Surrogate-model predictions

monoclinic hafnium dioxide, rhenium atom occupying a hafnium lattice site adjacent to cobalt at an interstitial site (Re_{Hf}–Coᵢ) | ML-HSE06 (remark: shallow levels aren't counted) | transition level ε(-1/-2) measured from the VBM: 4.83 eV
tetragonal zirconium oxide (#137), Bᵢ migration, singly positive | surrogate r2SCAN | migration barrier: 1.13 eV